A fitted model's guesses for possibly hypothetical materials.

Y3(BO3)Se3 [P-1] by ML-r²SCAN -> electronic band gap at the r2SCAN level without SOC 1.77 eV
BiGaCrO$_{5}$ [C2/c] by ML-r²SCAN+U -> degree of transport spin polarisation 100 %